the In₀.₆₂₅Al₀.₂₅Ga₀.₁₂₅As/GaAs heterojunction, strained to InP (001) was studied in ML-HSE06 + spin-orbit coupling (remark: this method failed a lab check), where its electron barrier from the first layer into the second equals 0.03 eV. melt-quenched amorphous silicon scandium oxynitride (Sc/(Si+Sc) = 0.28, N/(N+O) = 0.2) was studied in ML-r2SCAN (remark: a learned potential made the glass), where its estimated gap with tail states equals 3.38 eV. the HgₓMg₁₋ₓS (x = 0.125)/Si₁₋ₓGeₓ (x = 0.5) heterojunction, strained to Ge (110) was studied in ML-HSE06 + spin-orbit coupling (remark: this method failed a lab check), where its electron barrier from the first layer into the second equals -0.07 eV. amorphous Si80Mg20 oxynitride with 31% N was studied in ML-r2SCAN (remark: a learned potential made the glass), where its static dielectric constant equals 6.61. A V_{Te} center in Tl₆W₃O₈(TeO₃)₄ in #15 was studied in ML-r²SCAN with HSE06 band edges (remark: further charges may be stable), where its transition level above valence band (+1/0) equals 0.92 eV. Within ML-r²SCAN+rVV10, amorphous Co88W12 oxide (remark: a learned potential made the glass) is found to have a formation energy of -1.72 eV/atom. The (010) surface plane of TiOsO₄ (titanium osmium oxide) in #65 was studied in ML-r2SCAN, where its adsorption energy of F by r2SCAN equals -0.37 eV. Within ML-r2SCAN, HfFe₇Mo₃As₈ (hafnium iron molybdenum arsenide) in #123 is found to have a plasma frequency of 1.86 eV. Within ML-r2SCAN, the amorphous SiO₂/HfO₂ interface modified by an oxide layer of 75 at.% Ag and 25 at.% Y on a cation basis (remark: a learned potential made the glass; this method failed a lab check; the HfO2 is largely crystalline) is found to have a threshold shift of -0.892 V. BeNb₃V₁₁O₂₈ (beryllium niobium vanadium oxide) in #14 was studied in ML-r²SCAN+U+rVV10, where its formation energy equals -2.63 eV per atom. Within ML-r2SCAN, Hf₂ZrO (hafnium zirconium oxide) in #65 is found to have a formation energy of -1.48 eV per atom. The (112) surface of NdCo3Si2 in Imma was studied in an ML model of the study of adsorption in HSE06 (starting from r²SCAN's structures), where its adsorption energy of H by HSE06 equals -1.10 eV. An Y_{Ti} center in lead titanium oxide (PbTiO₃) in #87 was studied in an ML model of the study of a defect (r²SCAN, against HSE06's band edges, with one trapped carrier's self-interaction removed) (remark: further charges may be stable), where its defect's formation energy in mid-gap, under the growth that favours it equals 1.04 eV. Within ML-r²SCAN+rVV10 with HSE06 band edges, TaP(001) on top of TlI(010) (remark: this method failed a lab check) is found to have an electron barrier of 0.89 eV. Within ML-r2SCAN, melt-quenched amorphous Sn₀.₆₂Ge₀.₂₂In₀.₁₆O₁.₉₂ (remark: a learned potential made the glass) is found to have a static dielectric constant of 13.7. The (0001) surface plane of ZnMnPdF₆ (zinc manganese palladium fluoride) in #163 (from the bulk band edges) was studied in ML-r²SCAN+U, where its ionization energy equals 6.99 eV. Within ML-r²SCAN on a learned potential's paths, interstitial zinc diffusion in MgZn₂ intermetallic in #140 (path: the easiest) is found to have a migration barrier of 0.03 eV. Within ML-r2SCAN, MgBaGe₂P₄ in #82 is found to have a mean lattice thermal conductivity with one isotope of each element at 300 K by the Boltzmann equation in r2SCAN of 3.18 W/(m K). Within ML-r2SCAN, Lu₄PtO₇ (lutetium platinum oxide) in #12 is found to have an electron effective mass of 0.61 electron masses. Within ML-r²SCAN+rVV10, Ba₂ScInTe₅ (barium scandium indium telluride) in #2 is found to have a hole mass of 0.66 m_e. Within ML-r2SCAN, the (102) surface plane of LaCu₃ intermetallic in #62 is found to have a work function of 3.00 eV. MgMn₂Ga intermetallic in #139 was studied in ML-PBEsol, where its estimated band gap equals 0.00 eV. Y₄ZrAg₅ intermetallic in #123 was studied in ML-r2SCAN, where its formation energy equals -0.24 eV per atom. La migration by the vacancy mechanism in La2O3 in Ia-3 (charge: 3, path: the easiest) was studied in ML-HSE06 on a learned potential's paths, where its migration barrier equals 2.11 eV. Sb₄TeSe₅ in #11 was studied in ML-HSE06+D3, where its formation energy equals -0.21 eV per atom. The (112) surface plane of Mn₂Mg₅Ge (manganese magnesium germanide) in #115 was studied in ML-RPBE, where its adsorption energy of N by RPBE equals -0.80 eV. A C_{Sn} center in MgBeSn₂As₄ (magnesium beryllium tin arsenide) in #82 was studied in an ML model of the study of a defect (r²SCAN+rVV10, against HSE06's band edges) (remark: further charges may be stable), where its defect's formation energy in mid-gap, under the growth that favours it equals 2.66 eV. Within ML-r2SCAN, Ag₂InSn₂ intermetallic in #2 is found to have a plasma frequency of 6.10 eV. The (101̄) surface plane of Ca₃Ga₂P₄ (calcium gallium phosphide) in #15 was studied in ML-r²SCAN+rVV10, where its ionization energy equals 4.18 eV. Within ML-HSE06, HgFePuO₆ (mercury iron plutonium oxide) in #163 is found to have an electronic permittivity of 6.19. Within ML-r²SCAN+rVV10, Cr(110)/Mo₂N(101) (remark: this method failed a lab check) is found to have a work of separation of 4.11 J/m². Within ML-r²SCAN+D3, amorphous Te53Ga16Se31 (remark: a learned potential made the glass) is found to have a formation energy of -0.14 eV/atom.